# Surrogate-model predictions for known or invented materials (not calculations)

Si0.8125Ge0.125Sn0.0625/Al0.5625Ga0.4375As0.625P0.375 heterojunction grown on Si0.1875Ge0.8125(001) / ML-HSE06 + spin-orbit coupling / estimated band gap of Si0.8125Ge0.125Sn0.0625: 0.77 eV
GaP0.0625As0.9375/Ga0.3125Al0.6875As heterojunction grown on GaAs0.9375P0.0625(001) / ML-HSE06 + spin-orbit coupling / estimated band gap of GaAs0.9375P0.0625: 1.38 eV
Al0.5625In0.4375As/In0.6875Ga0.3125P0.6875Sb0.3125 heterojunction grown on In0.277Al0.723As(110) / ML-HSE06 + spin-orbit coupling / estimated band gap of In0.4375Al0.5625As: 1.66 eV
CdTe0.3125Se0.6875/Hg0.0625Zn0.8125Cd0.125Te heterojunction grown on GaSb(110) / ML-HSE06 + spin-orbit coupling / estimated band gap of CdSe0.6875Te0.3125: 1.11 eV
Ga0.6875In0.3125As/Ga0.875In0.125P heterojunction grown on In0.0625Al0.9375P(001) / ML-HSE06 + spin-orbit coupling / estimated band gap of In0.3125Ga0.6875As: 0.92 eV
GaSb0.9375As0.0625/Al0.9375Ga0.0625As0.125Sb0.875 heterojunction grown on In0.625Al0.375As(001) / ML-HSE06 + spin-orbit coupling / estimated band gap of GaAs0.0625Sb0.9375: 0.65 eV
Ge0.75Si0.25/Si0.46875Ge0.40625Sn0.125 heterojunction grown on Si0.5Ge0.5(001) / ML-HSE06 + spin-orbit coupling / estimated band gap of Si0.25Ge0.75: 0.85 eV
InAs/GaSb0.5625As0.4375 heterojunction grown on InAs(001) / ML-HSE06 + spin-orbit coupling / estimated band gap of InAs: 0.291 eV
CdS0.375Se0.625/In0.9375Ga0.0625As0.3125P0.6875 on In0.875Ga0.125As(001) / ML-HSE06 + spin-orbit coupling / estimated band gap of CdS0.375Se0.625: 1.56 eV
In0.375Ga0.625As0.4375P0.5625/In0.1875Al0.8125As0.9375Sb0.0625 on Al0.6875Ga0.3125Sb(001) / ML-HSE06 + spin-orbit coupling / estimated band gap of In0.375Ga0.625As0.4375P0.5625: 0.354 eV
In0.75Ga0.25As0.4375P0.5625/In0.875Ga0.125As0.5P0.5 on MgSe(001) / ML-HSE06 + spin-orbit coupling / estimated band gap of In0.75Ga0.25As0.4375P0.5625: 0.96 eV
In0.25Ga0.75As0.3125Sb0.6875/Ga0.8125In0.1875Sb heterojunction grown on GaSb(001) / ML-HSE06 + spin-orbit coupling / estimated band gap of In0.25Ga0.75As0.3125Sb0.6875: 0.282 eV
Ga0.1875In0.8125As/Si heterojunction grown on InP(001) / ML-HSE06 + spin-orbit coupling / estimated band gap of In0.8125Ga0.1875As: 0.407 eV
Ga0.6875In0.3125As/Al0.75In0.25P heterojunction grown on AlP0.8125Sb0.1875(110) / ML-HSE06 + spin-orbit coupling / estimated band gap of In0.3125Ga0.6875As: 0.88 eV
Al0.875Ga0.125As0.6875P0.3125/In0.625Ga0.375P on AlP(001) / ML-HSE06 + spin-orbit coupling / estimated band gap of Al0.875Ga0.125As0.6875P0.3125: 1.77 eV
Ga0.9375Al0.0625As/Ga0.9375Al0.0625P heterojunction grown on GaAs(001) / ML-HSE06 + spin-orbit coupling / estimated band gap of Al0.0625Ga0.9375As: 1.37 eV